Rough figures, taken from calculations and perturbed at random.

The table lists the approximate HSE06 metastable E_c − ε(0/-) for the divacancy in diamond-cubic Ge (Fd3̄m) (remark: v_Ge–v_Ge(0) may not be converged) as about 0.6 eV.
Approximate r2SCAN+rVV10 with HSE06 band edges | the 2D heterostructure CaFI/BiI₃ | conduction band offset E_c(top layer) − E_c(bottom layer) | about 2.70 eV
The approximate HSE06 functional places the association energy (neutral defects, positive = bound) for Si on Al's site next to Te on As's site in zinc-blende AlAs (F-43m) at 0.68 eV.
This section concerns a F-site vacancy in CaF₂ (Fm3̄m), whose ε(+/0) − E_v in approximate r2SCAN is about 6.2 eV.
With the approximate r2SCAN functional, the solute-vacancy binding energy (positive = attractive) for Cu-vacancy-assisted migration of Cu-site Zr in fcc Cu (Fm3̄m) works out to 0.3 eV.
The approximate r2SCAN+rVV10 result for the interface separation energy of Fm-3m MgO(100) on Fm-3m GeTe(100) is 0.62 J/m^2.
For the amorphous Ti₀.₅₀(Si,Ge)0.50 contact to Si₀.₅Ge₀.₅ with Si replaced by Se at film site 2 (neighbouring atoms 2 Ti, 1 Ge and 2 Si, wide sample 1), the approximate r2SCAN (VASP, relaxed) E_seg relative to the bulk is about -2.4 eV.
Evaluating the change in the band offsets of In₀.₅Ga₀.₅As relative to InP for N in place of As or P at the interface of In0.5Ga0.5As on InP(001) (0.72×10¹⁴ per cm²) with approximate r2SCAN gives about -0.03 eV.
The value we adopt for the approximate r2SCAN with HSE06 band edges n-type SBH of the NbPtSi/AlN(0001) metal-semiconductor junction (remark: this method failed its lab check) is 2.95 eV.
The approximate r2SCAN with HSE06 band edges result for the n-type SBH of Ca2In on 4H-SiC(0001) (remark: this method failed its lab check) is about 0.88 eV.
For the junction between InGaSb (In fraction 0.875) and InSb, coherently strained to (001)-oriented InSb (remark: a layer has next to no gap), we find the approximate HSE06+SOC valence band offset E_v(first layer) − E_v(second layer) to be 0.0 eV.
The predicted energy for Ga-site substitution in the In₀.₅Ga₀.₅P interior with respect to the main interfacial site for Sc in place of Ga or In at the interface of In0.5Ga0.5P on GaAs(001) (1.56×10¹⁴ per cm²), using approximate r2SCAN, is about -0.10 eV.
Question: For Ga migration by the vacancy mechanism in Ge (Fd-3m, diamond-cubic, on Ge's site, paired with a vacancy of Ge, charge -2, unpaired electrons: 1) (remark: The final single points moved r2SCAN's barrier by -0.14 eV, so it depends on the k-points, or on which electronic state a run finds; At the lowest form or the saddle a carrier is only weakly bound, and spreads over much of the supercell; The program warned of excitonic_instability at the lowest form or on the highest hop, so an electronic state may not be the lowest), what is the ΔE_m for 3D migration in approximate HSE06? Answer: 0.6 eV.
Property: metastable E_c − ε(5-/6-); system: a W-on-Hf substitution in HfO₂ (Pca2₁) (remark: some electrons of W_Hf(-6) may be the host's own; W_Hf(-6) may not be converged; the host may rearrange around W_Hf(-6)); approximate HSE06 value: 0.24 eV.
The approximate HSE06+SOC conduction band offset E_c(second layer) − E_c(first layer) for the junction between MgSTe (Te fraction 0.0625) and ZnSe, coherently strained to (001)-oriented GaAs is about -0.54 eV.
Approximate HSE06 puts the association energy ((Al_Y–Ge_Y)³⁺ formed from Al_Y²⁺ + Ge_Y⁺, positive = bound) for an Al-on-Y substitution paired with a Ge-on-Y substitution in cubic Y₂O₃ (remark: the host may rearrange around Al_Y–Ge_Y(+3)) at 0.3 eV.
